Learned estimates of DFT results for materials that may not exist:

With ML-r²SCAN+rVV10, we obtain for ordered KZnSb0.5P0.5 (P4mm, No. 99) an electron effective mass of 0.241 m_0.

Calculations on Cu2HgSnSe3S (Cm) with ML-r²SCAN+rVV10 yield a shear modulus μ of 22.0 GPa.

Calculations on Ce3Si (Pnma, No. 62) with ML-DFT-r2SCAN yield a shear modulus μ of 25.3 GPa.

Calculations on UIn9Ag2Sn4 (P-3m1) with ML-DFT-HSE06 yield a predicted Eg of 0.00 eV.

With ML-DFT-r2SCAN, we obtain for a-Fe-Ni-P (35 at.% Ni and 10 at.% P, balance Fe) (remark: a learned potential made the glass; the modulus is about 15% above a fully relaxed glass's) an elastic modulus (E) of 136 GPa.

Calculations on Hf9Zn2Ag4Pt6 (P-3) with ML-DFT-r2SCAN yield a plasma frequency ωp of 2.36 eV.

Calculations on the Ga2AsP(110)/Rh2Si interface with ML-DFT-r2SCAN yield an interfacial energy σ of 0.82 J/m^2.

Calculations on 1L-HfSe2 on a Hf(10-10) electrode with ML-r²SCAN+rVV10 yield a rigid work of separation of 1.98 J/m^2.